Estimates, from a fitted model

ML-estimated isotropic shear modulus [GPa]
Fe₂.₄₁Al₀.₃₆O₃.₂Se₀.₈: 48.0
Te₀.₇S₀.₃F₆: 5.6
Ta2GeN: 100
Mn2.43Fe0.423Co0.047Ca0.12Al1.98Si3O12: 96
Ti₃.₈₈Mg₀.₁₂AlN₃: 127
B0.546C0.364Se2: 7.2
FeCrZr (P6₃/mmc, No. 194): 58
CoF₁.₆Cl₀.₄: 27.3